Surrogate-model predictions for real and hypothetical materials:

Task: estimate the ML-r2SCAN+rVV10 result for AgIn3P2Se2 (P-4m2).
Answer: cohesive energy per atom 3.42 eV atom⁻¹

Q: What does ML-r²SCAN give for BaSn<sub>7</sub>Ti<sub>7</sub>TcO<sub>24</sub> (R3, rhombohedral)?
A: The cohesive energy per atom is 5.80 eV atom⁻¹.

Q: What does ML-r²SCAN give for Na2Al(OH)4F (P4/nmm)?
A: The cohesive energy per atom is 4.21 eV atom⁻¹.

Q: What does ML-r²SCAN give for ScHf<sub>2</sub>ZnMn<sub>8</sub> (Imm2, orthorhombic)?
A: The cohesive energy per atom is 3.76 eV atom⁻¹.

Q: What does ML-r²SCAN give for Y<sub>3</sub>N<sub>5</sub> (P4/mmm, tetragonal)?
A: The cohesive energy per atom is 5.81 eV atom⁻¹.

Task: estimate the ML-r²SCAN result for Ta<sub>11</sub>Nb<sub>22</sub>Ru<sub>12</sub> (P2<sub>1</sub>/c, monoclinic).
Answer: cohesive energy per atom 7.09 eV atom⁻¹

Q: What does ML-r2SCAN+rVV10 give for SnGe<sub>3</sub>Sb<sub>2</sub>As<sub>6</sub>S<sub>24</sub> (P-1, triclinic)?
A: The cohesive energy per atom is 3.39 eV atom⁻¹.

Task: estimate the ML-r2SCAN+rVV10 result for Fe9GeBi2O12 (P1).
Answer: cohesive energy per atom 4.95 eV atom⁻¹

Q: What does ML-r²SCAN give for Ba3HfO4(O2) (C2/c)?
A: The cohesive energy per atom is 5.91 eV atom⁻¹.

Task: estimate the ML-r²SCAN result for HfMo<sub>3</sub>O<sub>8</sub> (P3m1, trigonal).
Answer: cohesive energy per atom 6.28 eV atom⁻¹

Q: What does ML-r²SCAN give for Mn<sub>2</sub>Ge<sub>3</sub> (Cc, monoclinic)?
A: The cohesive energy per atom is 3.54 eV atom⁻¹.

Q: What does ML-r²SCAN give for Y2RhSi2 (P4/mbm)?
A: The cohesive energy per atom is 5.60 eV atom⁻¹.

Q: What does ML-r2SCAN+rVV10 give for SrPtBi (I41md)?
A: The cohesive energy per atom is 4.40 eV atom⁻¹.

Task: estimate the ML-r²SCAN result for Nb2CoTe3Mo3S18O6 (R3).
Answer: cohesive energy per atom 4.32 eV atom⁻¹

Task: estimate the ML-r²SCAN result for Sr<sub>3</sub>Rh<sub>2</sub>Zn (Cmmm, orthorhombic).
Answer: cohesive energy per atom 3.14 eV atom⁻¹

Q: What does ML-r²SCAN give for SrInIrO<sub>6</sub> (P-31c, trigonal)?
A: The cohesive energy per atom is 4.63 eV atom⁻¹.